| crystal | symmetry | system | theory | remark | result |
|---|---|---|---|---|---|
| a-HfO₂ with a Ba₃Pt metal gate, with 2 O/nm² at the interface | - | - | ML-DFT-r2SCAN | a learned potential made the glass; this method failed a lab check | EWF 3.30 eV |
| ZrPt₃ contact to ZnO(101̄0) | - | - | ML-r2SCAN with HSE06 band edges | this method failed a lab check | Ec − EF at the interface -0.09 eV |
| orthorhombic Sr₂FeScO₅ | Cmc2₁ | - | ML-r2SCAN+U+rVV10 | without LO-TO splitting | top zone-centre optical mode 681 cm^-1 |
| PSe2 | C2 | (001) surface | ML-DFT-r2SCAN | - | γ_surf 0.08 J/m^2 |
| triclinic AuS₂O₆F₂ | P1̄ | - | ML-DFT-r2SCAN | - | mean κ_lat at 300 K with no phonon–isotope scattering (r2SCAN phonon BTE) 1.30 W m⁻¹ K⁻¹ |
| orthorhombic Ba₄GaON₃ | Pbca | - | ML-DFT-r2SCAN | - | K0 58 GPa |
| monoclinic Sr₃CuZn₃ | C2/m | - | ML-DFT-r2SCAN | - | plasma frequency 3.05 eV |
| Co2MnPt | Fm-3m | (110) surface | ML-DFT-r2SCAN | - | electron work function 4.68 eV |
| monolayer MoS2 on PtTe2 | - | - | ML-r2SCAN+rVV10 with HSE06 band edges | this method failed a lab check | Ec − EF at the interface 0.35 eV |
| Sr₂TiO₄(001) [I4/mmm]/Al₂O₃(011̄2) [R3̄c] interface, fit 2 | - | - | ML-r2SCAN+rVV10 | this method failed a lab check | ideal work of separation 1.64 J/m^2 |
| glassy Si-Ge-B-O (cation ratio Si:Ge:B = 72:19:9) | - | - | ML-DFT-r2SCAN | a learned potential made the glass | static k value 4.05 |
| GaAs₁₋ₓSbₓ (x = 0.3125)/In₀.₃₇₅Al₀.₅₆₂₅Ga₀.₀₆₂₅As heterojunction, strained to GaSb (110) | - | - | ML-HSE06 with spin–orbit coupling | this method failed a lab check | Ev(GaAs₀.₆₈₇₅Sb₀.₃₁₂₅) - Ev(In₀.₃₇₅Al₀.₅₆₂₅Ga₀.₀₆₂₅As) 0.52 eV |
| glassy Si₃₆.₆Sr₄.₁O₂₃.₈N₃₅.₆ | - | - | ML-DFT-r2SCAN | a learned potential made the glass | static k value 7.8 |
| triclinic CsLi₂TiCo₃Si₂O₁₂ | P1̄ | - | ML-r2SCAN+U+rVV10 | - | predicted energy gap 2.16 eV |
| orthorhombic Cu₂CaSiSe₃S | Pmn2₁ | - | ML-r2SCAN+rVV10 | - | predicted energy gap 1.70 eV |
| glassy Al-Nb-Ta-O (cation ratio Al:Nb:Ta = 49:39:12) | - | - | ML-r2SCAN+rVV10 | a learned potential made the glass | energy of formation -3.02 eV atom⁻¹ |
| a-ZrO₂ with a La₃Mg metal gate | - | - | ML-DFT-r2SCAN | a learned potential made the glass | work per unit area to separate the interface without relaxation 3.57 J/m^2 |
| In0.5Ga0.5As/In0.4375Al0.5625As0.9375Sb0.0625 on InP(001) | - | - | ML-HSE06 with spin–orbit coupling | this method failed a lab check | Ec(In₀.₄₃₇₅Al₀.₅₆₂₅As₀.₉₃₇₅Sb₀.₀₆₂₅) - Ec(In₀.₅Ga₀.₅As) 0.55 eV |
| monoclinic BeMnPaO₅(110) | C2/c | - | ML-r2SCAN+U+rVV10 | - | valence band maximum below the vacuum level 6.28 eV |
| tetragonal NaTlF₄(100) | I4₁/amd | from the bulk band edges | ML-DFT-HSE06 | - | valence band maximum below the vacuum level 10.70 eV |
| orthorhombic Y₄Fe₄Ge₃ | Cmcm | - | ML-DFT-r2SCAN | - | plasma frequency 1.50 eV |
| rhombohedral Ir₂Zn₂Se | R3̄m | - | ML-DFT-r2SCAN | - | enthalpy of formation -0.07 eV atom⁻¹ |
| tetragonal TbRh₂B₂C | I4/mmm | - | ML-DFT-r2SCAN | - | intrinsic resistivity at 300 K 17.4 μΩ·cm |
| PdSe (2L) | - | - | ML-r2SCAN+rVV10 | this method failed a lab check | W_sep 0.573 J/m^2 |
| In0.5Ga0.5As0.9375Sb0.0625/In0.375Al0.25Ga0.375P0.75Sb0.25 on InP(001) | - | - | ML-HSE06 with spin–orbit coupling | this method failed a lab check | Ev(In₀.₅Ga₀.₅As₀.₉₃₇₅Sb₀.₀₆₂₅) - Ev(In₀.₃₇₅Al₀.₂₅Ga₀.₃₇₅P₀.₇₅Sb₀.₂₅) 0.10 eV |
| a-HfO₂ with a Pt₃Mo metal gate, with 4.5 O/nm² at the interface | - | - | ML-DFT-r2SCAN | a learned potential made the glass | work per unit area to separate the interface without relaxation 2.81 J/m^2 |
| PtSn₂(111) [Fm3̄m]/SiC(110) [F4̄3m] interface | - | - | ML-r2SCAN+rVV10 | this method failed a lab check | ideal work of separation 1.74 J/m^2 |
| B₂O₃(011̄1)–Ag(111) interface | - | - | ML-r2SCAN+rVV10 with HSE06 band edges | - | Ec − EF at the interface 2.96 eV |
| R-3m Bi2Te2S(0001) on I4/mmm Bi2O2Te(103) | - | - | ML-r2SCAN+rVV10 | this method failed a lab check | ideal work of separation 0.36 J/m^2 |
| rhombohedral Ba₂Y₂GeS₆ | R3 | - | ML-DFT-r2SCAN | - | predicted energy gap 2.22 eV |
| tetragonal BaNp₂O₆ | I4̄ | O interstitial (Oᵢ), in the growth that favours it most | ML-r2SCAN with HSE06 band edges | further charges may be stable | defect formation energy at mid-gap 1.39 eV |
| β-In0.25Ga1.75O3/β-Al0.75Ga1.25O3 on β-Al0.25Ga1.75O3(001) | - | - | an ML model of a dielectric-dependent hybrid with spin–orbit coupling | this method failed a lab check | Ev(β-In₀.₂₅Ga₁.₇₅O₃) - Ev(β-Al₀.₇₅Ga₁.₂₅O₃) 0.06 eV |